Rough figures, taken from calculations and perturbed at random.

Our approximate HSE06 with spin–orbit coupling estimate of the CBO (Al0.9375Ga0.0625As relative to GaAs0.9375P0.0625) for the interface of GaAs0.9375P0.0625 with Al0.9375Ga0.0625As (substrate: GaAs(001)) is about 0.04 eV.
For the interface of InAs0.5625Sb0.4375 with AlSb (substrate: InAs0.5625Sb0.4375(001)) (remark: a layer has next to no gap), we find the approximate HSE06 with spin–orbit coupling CBO (AlSb relative to InAs0.5625Sb0.4375) to be about 1.3 eV.
The approximate HSE06 with spin–orbit coupling number for the CBO (In0.0625Al0.875Ga0.0625P relative to GaAs0.125P0.875) of the interface of GaAs0.125P0.875 with In0.0625Al0.875Ga0.0625P (substrate: GaAs0.125P0.875(001)) is about -0.7 eV.
Result for the interface of Hg0.5625Zn0.375Mg0.0625S0.625Se0.125Te0.25 with Cd0.0625Mg0.9375Se (substrate: InP(001)), approximate HSE06 with spin–orbit coupling level, CBO (Cd0.0625Mg0.9375Se relative to Hg0.5625Zn0.375Mg0.0625S0.625Se0.125Te0.25): about 1.53 eV.
Entry for the interface of Al0.5Ga0.5As0.9375Sb0.0625 with GaAs (substrate: GaAs(001)): approximate HSE06 with spin–orbit coupling CBO (GaAs relative to Al0.5Ga0.5As0.9375Sb0.0625) = about -0.54 eV.
Result for Zn0.5625Cd0.4375S0.125Se0.875/Zn0.875Mg0.125S0.3125Te0.6875 on InP(001), approximate HSE06 with spin–orbit coupling level, CBO (Zn0.875Mg0.125S0.3125Te0.6875 relative to Zn0.5625Cd0.4375S0.125Se0.875): 0.48 eV.
The table lists the approximate HSE06 with spin–orbit coupling CBO (In0.125Al0.4375Ga0.4375N relative to In0.0625Al0.5625Ga0.375N) for In0.0625Al0.5625Ga0.375N/In0.125Al0.4375Ga0.4375N on GaN(0001) as about -0.07 eV.
The approximate HSE06 with spin–orbit coupling value of the CBO (GaAs0.9375Sb0.0625 relative to In0.125Ga0.875As) for the interface of In0.125Ga0.875As with GaAs0.9375Sb0.0625 (substrate: In0.0625Al0.9375As(001)) is -0.02 eV.
If you need the CBO (In0.6875Al0.3125P relative to In0.875Ga0.125P) for In0.875Ga0.125P/In0.6875Al0.3125P on InP(001), approximate HSE06 with spin–orbit coupling gives 0.32 eV.
The short answer is that the approximate HSE06 with spin–orbit coupling CBO (In0.8125Ga0.1875P relative to In0.625Al0.375As) for In0.625Al0.375As/In0.8125Ga0.1875P on InP(001) is about 0.14 eV.
The CBO (Ba0.5Sr0.5Zr0.75Hf0.25O3 relative to Ca0.5Pb0.5ZrO3) that approximate dielectric-dependent hybrid with spin–orbit coupling assigns to the interface of Ca0.5Pb0.5ZrO3 with Ba0.5Sr0.5Zr0.75Hf0.25O3 (substrate: Ba0.5Sr0.5Zr0.75Hf0.25O3(001)) (remark: this method failed a lab check: barrier for electrons) is 0.1 eV.
For In0.0625Al0.125Ga0.8125As/GaAs on GaAs(110), the CBO (GaAs relative to In0.0625Al0.125Ga0.8125As) expected from approximate HSE06 with spin–orbit coupling is about 0.1 eV.
Based on approximate HSE06 with spin–orbit coupling, the CBO (AlAs0.6875Sb0.3125 relative to Al0.5625Ga0.4375As0.375Sb0.625) for the interface of Al0.5625Ga0.4375As0.375Sb0.625 with AlAs0.6875Sb0.3125 (substrate: InP(001)) is estimated at -0.41 eV.
According to approximate HSE06 with spin–orbit coupling, the CBO (Mg0.1875Zn0.8125O relative to ZnO) for the interface of ZnO with Mg0.1875Zn0.8125O (substrate: ZnO(10−10)) equals 0.1 eV.
Approximate dielectric-dependent hybrid with spin–orbit coupling predicts the CBO (β-Al0.75In0.25GaO3 relative to β-Al0.5Ga1.5O3) for β-Al0.5Ga1.5O3/β-Al0.75In0.25GaO3 on β-Al0.75Ga1.25O3(010) to be about -0.01 eV.
